Estimates from a network trained on simulations (not calculations)

With ML-r²SCAN, we obtain for Al4Au3Sr2Si [P-4m2] a color coordinate L* of 80.3.
With ML-r²SCAN, we obtain for RhBi2AsS6 [R3] a Young's modulus (Y) of 46.0 GPa.
With ML-r²SCAN, we obtain for Hg30Al2Be3 [R-3] a volume-normalized absorption cross section of a small nanosphere in water (700–1350 nm) of 2.79 μm²/μm³.
With ML-r²SCAN, we obtain for LuNSb2 [P4/nmm] an Im ε_inter at ħω = 0.75 eV of 24.6.
With ML-HSE06, we obtain for MnTiAs2O8 [C2/c] a RI of 1.94.
Calculations on BaNiAs2O8 [P-3] (at 300 K) with ML-r2SCAN+U yield a κ_L along c of 2.32 W/mK.
Calculations on CoMoF4 [P-1] (at 300 K) with ML-r²SCAN yield a κ_ph with boundary scattering for 100 nm grains of 4.15 W/mK.
Calculations on SnMgLa9C2O18 [R-3] with ML-HSE06 yield a RI of 2.05.
Calculations on Ac3CaSe4 [Cmmm] with ML-r2SCAN+rVV10 yield a reflectivity at 650 nm of 32.9 %.
Calculations on AlMgAgSe3 [Cm] with ML-r2SCAN+rVV10 and r2SCAN yield an elastic tensor component C13 of 45 GPa.
Calculations on Fe4Ti3SiO12 [P2_12_12] with ML-r2SCAN+U yield a vibrational free energy F_vib at T = 100 K of 70.4 meV atom⁻¹.
With ML-r²SCAN, we obtain for BaSr2BN3 [P-42m] an elastic tensor component C13 of 41 GPa.